# Properties predicted by machine learning for possibly hypothetical materials (not calculations)

ML-r2SCAN+rVV10 on a learned potential's paths gives Ge hopping between interstitial positions in orthorhombic GeTe (space group Pnma, No. 62) (ion charge: 2, path: the easiest) a barrier height for migration of 0.2 eV.

ML-r2SCAN on a learned potential's paths gives La hopping between interstitial positions in hexagonal lanthanum magnesium nickel boride LaMgNi3B (space group P6/mmm, No. 191) (path: the easiest) a barrier height for migration of 0.7 eV.

ML-r2SCAN on a learned potential's paths gives Sr migration by the interstitial mechanism in SrMoO4 (space group I41/a) (charge: 2, path: the easiest) a barrier height for migration of 0.4 eV.

ML-HSE06 on a learned potential's paths gives Zn diffusion via vacancies in monoclinic zinc vanadium oxide ZnV3O8 (space group P21/m, No. 11) (ion charge: 2, path: the easiest) a barrier height for migration of 1.0 eV.

ML-r2SCAN on a learned potential's paths predicts that Zn diffusion via vacancies in orthorhombic zinc platinum aluminum oxide ZnPtAl2O6 (space group Cmmm, No. 65) (path: the easiest) has a barrier height for migration of 0.9 eV.

ML-r2SCAN on a learned potential's paths gives La migration by the vacancy mechanism in La2SiO5 (space group F-43m) (charge: 2, path: the easiest) a barrier height for migration of 2.1 eV.

ML-r2SCAN on a learned potential's paths gives Sr diffusion via vacancies in tetragonal strontium tungsten oxide SrWO4 (space group I41/a, No. 88) (ion charge: 2, path: the easiest) a barrier height for migration of 1.8 eV.

ML-r2SCAN on a learned potential's paths gives Os diffusion via vacancies in trigonal Ca5ZrGe4Os2 (space group P3m1, No. 156) (path: the easiest) a barrier height for migration of 2.0 eV.